Fr<sub>2</sub>AuI<sub>7</sub> (space group I4/mmm) by ML-HSE06 → electronic polarisability 69 Å³ per formula unit